ML-r²SCAN with HSE06 band edges predicts that Ge-site As in tetragonal Ag1 Ga1 Ge1 S4 (I-4) (remark: further charges may be stable) has a transition level ε(-1/0) measured from the VBM of 1.81 eV.
ML-r2SCAN meta-GGA predicts that amorphous Si56Sn15Al15Hf14 oxide (remark: a learned potential made the glass) has a static dielectric constant ε_0 of 6.88.
ML-r2SCAN meta-GGA gives the neutral Fe vacancy in tetragonal Fe2 Mg1 Pt3 (P4/mmm) (at the Fe-rich extreme) an E_form of 1.19 eV.
ML-r²SCAN+rVV10 predicts that a-La0.46Hf0.39Si0.15O1.77 (remark: a learned potential made the glass) has a formation energy E_f of -3.67 eV per atom.
ML-r²SCAN+rVV10 predicts that a (11-21)-oriented hexagonal As5 Co1 Hg2 Mn1 surface (P6/mmm) has a surface energy σ of 0.61 J m-2.
an ML model of the study of a defect (r²SCAN+rVV10, against HSE06's band edges) gives interstitial Cu in BaAg2SiSe4 (I222) (remark: further charges may be stable) a defect formation energy (DFE) with E_F at the center of the band gap, under defect-favoring growth conditions of 1.50 eV.
ML-r²SCAN+rVV10 on a learned potential's paths predicts that Mg interstitial migration in trigonal Mg1 Ni1 O2 (P31m) (ion charge: 2, path: the easiest) has a migration energy barrier of 0.88 eV.
ML-r2SCAN meta-GGA predicts that monoclinic Ag2 Al6 Mg4 Sc1 Zr2 (P2_1/m) has an ω_p of 3.01 eV.
an ML model of a learned potential predicts that a-Se0.55As0.25Ge0.17Te0.03 has a mass per unit volume of 4.17 g/cm^3.
ML-r2SCAN meta-GGA predicts that Sr2Ca2B2Os2O11 (P42/mnm) has an E_form of -2.43 eV per atom.
ML-HSE06 hybrid DFT gives Li on Ca's site in CaMg2Sb2 (P-3m1) (remark: further charges may be stable) a transition level ε(0/+1) measured from the VBM of 0.01 eV.
ML-r2SCAN meta-GGA gives Rb2CaZnSn2P2O12 (P-3) an ion-clamped dielectric constant of 2.92.
ML-r²SCAN+rVV10 predicts that orthorhombic Br4 K2 Sr1 (Pbam) has a hole effective mass m_p* of 3.04 m₀.
ML-HSE06 hybrid DFT predicts that a-Ge0.37S0.33Ga0.25As0.05 (remark: a learned potential made the glass) has a predicted gap without tail states of 1.94 eV.
ML-DD-RSH-CAM predicts that the As vacancy in monoclinic As2 Ir1 O2 Rh1 (Pm) (remark: further charges may be stable) has a transition level ε(0/+1) measured from the VBM of 0.38 eV.
ML-HSE06 hybrid DFT gives triclinic Ca2 In1 O10 Tl1 V2 (P-1) a predicted bandgap energy of 3.80 eV.
ML-r²SCAN+rVV10 with HSE06 band edges predicts that cubic ScSb(100)/orthorhombic AlInN2(010) [wurtzite (10-10)] (remark: this method failed a lab check) has an n-type barrier height of 0.60 eV.
ML-r²SCAN+rVV10 predicts that single-layer Bi2Se3 on a Rh(100) electrode has a W_ad (unrelaxed) of 3.67 J m-2.
ML-r²SCAN+rVV10 gives Ti2TaV3C4 (R-3m) a G of 143 GPa.
ML-r2SCAN meta-GGA predicts that tetragonal Au1 Ga1 La3 (P-4m2) has a G of 16.6 GPa.
ML-r²SCAN+rVV10 predicts that I-42m Cu2ZnGeSe4(101) on I4/mcm Zr2Ni(211) (remark: this method failed a lab check) has a work per unit area to separate the interface into two free surfaces of 2.90 J m-2.
ML-r²SCAN+rVV10 predicts that monoclinic As2 Be2 Sr1 (P2/m) has a hole effective mass m_p* of 0.37 m₀.
ML-r²SCAN+rVV10 gives silicon phosphorus calcium oxide glass (P/(Si+P+Ca) = 0.25, Ca/(Si+P+Ca) = 0.07) (remark: a learned potential made the glass) a tensile modulus of 59 GPa.
ML-r2SCAN meta-GGA gives a (110)-oriented cubic Al20 Si2 Sr1 surface (Fd-3m) a workfunction of 4.01 eV.